Machine-learning estimates, not calculations

## hexagonal Be(0001) deposited on cubic ZnSe(111)B
ML-estimated r2SCAN+rVV10 results
remark: this method failed a lab check: work of separation
ideal work of separation: 0.73 J m⁻²

## cubic Fe4N(110) deposited on tetragonal Pt3Ge(112)
ML-estimated r2SCAN+rVV10 results
ideal work of separation: 4.17 J m⁻²

## tetragonal CaCrO4(100) deposited on monoclinic LuNbO4(22-1)
ML-estimated r2SCAN+rVV10 results
ideal work of separation: 1.08 J m⁻²

## cubic PtAs2(110) deposited on rhombohedral CsICl2(01-12)
ML-estimated r2SCAN+rVV10 results
ideal work of separation: 0.76 J m⁻²

## cubic PdAs2(111) deposited on hexagonal CdS(0001)A
ML-estimated r2SCAN+rVV10 results
remark: this method failed a lab check: work of separation
ideal work of separation: 1.07 J m⁻²

## hexagonal ZrB2(11-20) deposited on tetragonal Hf2Ge(112)
ML-estimated r2SCAN+rVV10 results
ideal work of separation: 4.23 J m⁻²

## tetragonal Ni3P(100) deposited on hexagonal HfB2(10-11)
ML-estimated r2SCAN+rVV10 results
ideal work of separation: 4.08 J m⁻²

## tetragonal TiAl(001) deposited on cubic NiMnSb(111)
ML-estimated r2SCAN+rVV10 results
ideal work of separation: 3.74 J m⁻²

## orthorhombic HfGe2(010) deposited on orthorhombic Sr2Nb2O7(010)
ML-estimated r2SCAN+rVV10 results
remark: this method failed a lab check: work of separation
ideal work of separation: 1.93 J m⁻²

## hexagonal Ti5Si3(0001) deposited on cubic Cr(111)
ML-estimated r2SCAN+rVV10 results
ideal work of separation: 4.04 J m⁻²

## F-43m CuBr(110) on Pnma YScO3(100)
ML-estimated r2SCAN+rVV10 results
ideal work of separation: 0.91 J m⁻²

## hexagonal Ni3N(0001) deposited on cubic AlAs(110)
ML-estimated r2SCAN+rVV10 results
remark: this method failed a lab check: work of separation
ideal work of separation: 2.51 J m⁻²

## P6/mmm MgB2(10-10) on Im-3m Mo(110)
ML-estimated r2SCAN+rVV10 results
ideal work of separation: 5.02 J m⁻²

## rhombohedral PtTe(0001) deposited on hexagonal Hf2S(0001)
ML-estimated r2SCAN+rVV10 results
ideal work of separation: 2.3 J m⁻²

## hexagonal LaCu2(10-11) deposited on tetragonal HfH2(112)
ML-estimated r2SCAN+rVV10 results
ideal work of separation: 1.95 J m⁻²

## Fd-3m ZrW2(111) on P63/mmc Ta3AlC2(0001)
ML-estimated r2SCAN+rVV10 results
ideal work of separation: 6.63 J m⁻²

## Pa-3 CoS2(100) on P63mc InN(10-10)
ML-estimated r2SCAN+rVV10 results
remark: this method failed a lab check: work of separation
ideal work of separation: 1.17 J m⁻²

## P63/mmc Zr(0001) on Cmcm CaAg(001)
ML-estimated r2SCAN+rVV10 results
ideal work of separation: 2.08 J m⁻²

## trigonal Ge2Sb2Te5(0001) deposited on orthorhombic DyCl3(010)
ML-estimated r2SCAN+rVV10 results
ideal work of separation: 0.2 J m⁻²

## cubic TaN(100) deposited on hexagonal LiPd(0001)
ML-estimated r2SCAN+rVV10 results
ideal work of separation: 2.77 J m⁻²

## orthorhombic AuSn4(010) deposited on tetragonal ThOTe(001)
ML-estimated r2SCAN+rVV10 results
remark: this method failed a lab check: work of separation
ideal work of separation: 0.35 J m⁻²

## tetragonal Ti5Te4(110) deposited on hexagonal Ti3Al(10-10)
ML-estimated r2SCAN+rVV10 results
ideal work of separation: 2.37 J m⁻²

## tetragonal Ti5Si4(101) deposited on tetragonal Ti4O5(001)
ML-estimated r2SCAN+rVV10 results
ideal work of separation: 2.45 J m⁻²

## P42/mnm CrO2(110) on F-43m GaSb(100)
ML-estimated r2SCAN+rVV10 results
remark: this method failed a lab check: work of separation
ideal work of separation: 1.12 J m⁻²